Surrogate-model predictions

Fe3Al2Si4 (010)/KI (110) interface by surrogate r²SCAN+rVV10 (remark: this method failed a lab check: work of separation) → separation work 0.47 J/m²
WN (0001)/TlErS2 (0001) interface by surrogate r²SCAN+rVV10 (remark: this method failed a lab check: work of separation) → separation work 1.18 J/m²
SnO2 (110)/NaI (110) interface by surrogate r²SCAN+rVV10 → separation work 0.53 J/m²
CuS (0001)/Al2TiO5 (011) interface by surrogate r²SCAN+rVV10 (remark: this method failed a lab check: work of separation) → separation work 0.56 J/m²
Fm-3m ThGe(100) on Pm-3m AuZn(100) by surrogate r²SCAN+rVV10 → separation work 2.39 J/m²
Pmn21 Cu2MgSiSe4(010) on Pnnm CaCl2(010) by surrogate r²SCAN+rVV10 → separation work 0.39 J/m²
P63/mmc Dy(10-10) on Im-3m Na(110) by surrogate r²SCAN+rVV10 → separation work 0.88 J/m²
Be(0001) on B-ended TiB2(0001) (aluminium diboride structure) by surrogate r²SCAN+rVV10 (remark: this method has passed no lab check, and failed one on pairs that react) → ideal work of separation (W_sep) 3.98 J/m²
Co (0001) on top of ScN (001) by surrogate r²SCAN+rVV10 (remark: this method failed its lab check) → ideal work of separation (W_sep) 1.94 J/m²
P63/mcm Zr5Si3(10-10) on Pnma Cr3C2(001) by surrogate r²SCAN+rVV10 → separation work 4.19 J/m²
RuO2 (110)/PdGa (100) interface by surrogate r²SCAN+rVV10 → separation work 1.67 J/m²
hexagonal C (0001)/CaAgAs (10-10) interface by surrogate r²SCAN+rVV10 (remark: this method failed a lab check: work of separation) → separation work 0.47 J/m²
Sr (001) on top of Ta-terminated TaB2 (0001) by surrogate r²SCAN+rVV10 (remark: this method has passed no lab check, and failed one on pairs that react) → ideal work of separation (W_sep) 1.75 J/m²
P4/nmm PbBrF(001) on P4/nmm SnO(001) by surrogate r²SCAN+rVV10 → separation work 0.21 J/m²
I41/amd Mo2N(001) on Fm-3m ScS(100) by surrogate r²SCAN+rVV10 → separation work 1.53 J/m²
Pd3Te2 (010)/BaH2 (100) interface by surrogate r²SCAN+rVV10 (remark: this method failed a lab check: work of separation) → separation work 1.47 J/m²
P4/mmm K2PdCl4(201) on Fm-3m YN(100) by surrogate r²SCAN+rVV10 → separation work 0.54 J/m²
Zr2Ni (110)/Al4CO4 (110) interface by surrogate r²SCAN+rVV10 (remark: this method failed a lab check: work of separation) → separation work 2.26 J/m²
BaI2 (101)/InGaN2 (110) [wurtzite (10-10)] interface by surrogate r²SCAN+rVV10 → separation work 0.84 J/m²
CaTi2O4 (001)/K2PtCl6 (100) interface by surrogate r²SCAN+rVV10 (remark: this method failed a lab check: work of separation) → separation work 1.68 J/m²
Nb3S4 (10-10)/LaPb3 (110) interface by surrogate r²SCAN+rVV10 → separation work 1.59 J/m²
C2/m CuAl(10-1) on P63mc AlN(10-10) by surrogate r²SCAN+rVV10 (remark: this method failed a lab check: work of separation) → separation work 1.92 J/m²
ZrB2 (0001)/Ni3Ge (111) interface by surrogate r²SCAN+rVV10 → separation work 4.75 J/m²
Cu15Si4 (110)/Al (110) interface by surrogate r²SCAN+rVV10 → separation work 2.84 J/m²
Nb (110)/Ca3WO6 (10-1) interface by surrogate r²SCAN+rVV10 (remark: this method failed a lab check: work of separation) → separation work 2.28 J/m²
Cr5B3 (112)/monoclinic BiVO4 (11-1) interface by surrogate r²SCAN+rVV10 (remark: this method failed a lab check: work of separation) → separation work 2.19 J/m²
Mo2GaC (0001)/rhombohedral Ga2O3 (01-12) interface by surrogate r²SCAN+rVV10 (remark: this method failed a lab check: work of separation) → separation work 2.87 J/m²
trigonal La2O3 (0001)/BaMg2As2 (0001) interface by surrogate r²SCAN+rVV10 → separation work 1.02 J/m²
YAg (110)/CuAlTe2 (001) interface by surrogate r²SCAN+rVV10 (remark: this method failed a lab check: work of separation) → separation work 1.7 J/m²
Fm-3m Fe3Al(100) on Fd-3m PrMg2(100) by surrogate r²SCAN+rVV10 → separation work 2.99 J/m²
YF3 (101)/Th3N4 (0001) interface by surrogate r²SCAN+rVV10 → separation work 1.22 J/m²
R-3m KPrO2(10-14) on I4/mmm BaO2(001) by surrogate r²SCAN+rVV10 → separation work 0.98 J/m²